ML estimates for known or invented materials:

When rubidium dimolybdate (Rb2Mo2O7) (space group C2/m) is calculated with ML-r2SCAN+rVV10 shifted to the HSE06 gap, the refractive index at long wavelengths is 1.8.
We ran ML-r2SCAN+rVV10 shifted to the HSE06 gap on Cs5Na4Ce2USb2S14 (space group C2/m) and found that its refractive index at long wavelengths is 2.1.